crystal; functional; remark; result
Cu (110)/ML SnS2 junction; ML-r²SCAN+rVV10 with HSE06 band edges; this method failed a lab check; Schottky barrier to the conduction band 0.56 eV
Pnnm CaBr2(110) on Fd-3m Si(110), fit 2; ML-r²SCAN+rVV10 with HSE06 band edges; -; valence-band offset (CaBr2 minus Si) -2.70 eV